Estimates, from a fitted model

For each compound: ML-estimated characteristic Debye temperature [kelvin]; ML-estimated heat conductivity [W/(m K)]; ML-estimated melting point [K]; ML-estimated bulk modulus B [GPa]; ML-estimated ΔH_f [eV atom⁻¹]
Te0.11Se0.89: 158 1.09 550 17 0.00
InPS: 264 2.57 1079 52 -0.48
Rh0.2Ir0.8Te1.8: 230 7.5 1495 110 -0.35
LaSiPd3: 242 13.1 1504 110 -0.9
CuTaSe: 219 4.36 1493 90 -0.44
Mg4TlYb (F-43m): 232 24.5 949 43 -0.22
Al6BaGe3SeO18: 562 3.28 1553 130 -2.7
Ce3Bi4S3 (I-43d): 203 1.83 1668 66 -1.4
AlK4F7: 352 1.69 1150 38 -3.4
MgCu2Ti: 362 30.9 1194 100 -0.11
Pt6TiPr6O23: 382 3.13 1882 180 -2.2
HfC0.7365N0.2455 (Fm-3m): 547 39.5 3992 260 -1.4
LuSiPd2: 271 11.4 1793 140 -1.0
Nd0.7Gd0.3Fe3In4O12: 467 3.88 1699 190 -2.1
Rh2Ga9Sr: 289 23.3 1084 80 -0.47
SmGa2Pd5: 282 23.6 1462 130 -0.8
Sr2Cr2.95Fe0.05B2O2 (I4/mmm): 411 4.61 1765 110 -1.4
TbSi6TaCo9: 514 14.2 1853 200 -0.58
NbTe0.39Se1.61: 203 3.00 1486 48 -0.9
YDy3O6: 401 6.5 2601 150 -3.9
Fe2Te2Co2O3: 295 12.3 1371 90 -0.9
Li2Pr2P3: 355 2.00 1751 65 -1.3
Mo3F (Pm-3n): 379 13.6 1826 230 -0.57
SnMnTe2: 177 1.21 1046 32 -0.38
Mn2Ge0.04Sb0.96: 234 4.18 1191 54 -0.11
Rh3Si5Y2: 413 8.0 1887 160 -1.0
YO2Si2: 500 11.3 1725 110 -2.2
NaP2Os2: 298 13.1 1666 110 -0.43
SiBiS3: 219 1.14 1017 35 -0.58
PrSbCo: 254 1.76 1536 80 -0.76